Predictions of a model fitted to DFT for possibly hypothetical materials (not simulated directly):

Task: estimate the ML-DD-RSH-CAM result for interstitial K in K2Te [Fm-3m] (remark: further charges may be stable).
Answer: transition level ε(+1/0) measured from the VBM 4.1 eV

Task: estimate the ML-r2SCAN result for a TaSi₂ contact on AlP (110).
Answer: interfacial energy γ 1.8 J m-2

Task: estimate the ML-r²SCAN+rVV10 result for BaCa₃Ag₄Bi₄ (001) [P2/m, #10].
Answer: surface energy per unit area 0.7 J m-2

Task: estimate the ML-r²SCAN+rVV10 with HSE06 band edges result for a film of tetragonal CuInSe₂ (101) on monoclinic As₂Te₃ (100).
Answer: valence band offset of the film with respect to the substrate -0.2 eV

Task: estimate the ML-r2SCAN result for K₃MgBiCN₂ [P3m1, #156] (remark: without LO-TO splitting).
Answer: highest Γ-point phonon frequency 2142 cm⁻¹

Q: What does ML-r²SCAN+rVV10 with HSE06 band edges give for Immm Ti3B4(001) on Amm2 BaTiO3(100) (remark: this method failed a lab check)?
A: The E_c − E_F at the interface is 0.3 eV.

Q: What does ML-r2SCAN give for Rh–Ni–Hf glass (54 at.% Rh, 24 at.% Ni and 22 at.% Hf) (remark: a learned potential made the glass; the modulus is about 15% above a fully relaxed glass's)?
A: The Young modulus is 125 GPa.

Task: estimate the ML-HSE06 result for Cr_Mg in BaMgAsF [P4/nmm, #129] (remark: further charges may be stable).
Answer: transition level ε(+1/0) measured from the VBM 0.6 eV

Q: What does ML-r2SCAN give for SrLaPt2Sn2 [R3m]?
A: The formation energy per atom is -1.0 eV/atom.

Task: estimate the ML-r²SCAN with HSE06 band edges result for Y_Sr in Sr₂CuO₃ [Pnma, #62] (remark: further charges may be stable).
Answer: transition level ε(+1/0) measured from the VBM 2.6 eV

Q: What does ML-HSE06 + SOC give for the junction between InGaAs (43.75% In) and AlGaAs (12.5% Al) (substrate: GaSb(110)) (remark: this method failed a lab check)?
A: The valence band offset of the first layer with respect to the second layer is -0.1 eV.

Q: What does ML-r2SCAN give for Er₅U₂As₂S₉ [C2, #5]?
A: The bulk elastic modulus is 71 GPa.